Neither calculated nor measured, every value below is a machine-learned model's estimate of what the named method would find. Some random noise has been added.

We report the surrogate HSE06 pair binding energy (neutral charge states, negative if unbound) for an added Ru atom on top of the layer next to Ta substituting for Mo in monolayer MoSe2 as about 1.2 eV.
For the binding energy of Li occupying one Si site paired with the Zr_i defect at nearest-neighbour distance in silicon (remark: all defects neutral), surrogate HSE06 yields 3.00 eV.
With the surrogate HSE06 functional, the pairwise binding energy for a defect pair in silicon with La substituting for Si next to the S interstitial (remark: all defects neutral) works out to 2.1 eV.
Note that the surrogate r2SCAN+rVV10 impurity-modified work of separation for Ag(001)/V2C(110) (ζ-Fe2N structure) with 1.4e15 atoms/cm² of Si between film and substrate (remark: this method has passed no lab check, and failed one on pairs that react) is 2.2 J/m².
Going by surrogate HSE06, the binding energy for Ta occupying one Ge site with interstitial Ru as its nearest neighbour in SiGe (remark: all defects neutral) should be 1.5 eV.
The predicted total association energy (energy released when the vacancy and all dopants come together, all species neutral) for a complex of one vacancy and two Se and two N on adjoining lattice sites in Ge, using surrogate HSE06, is about 7.86 eV.
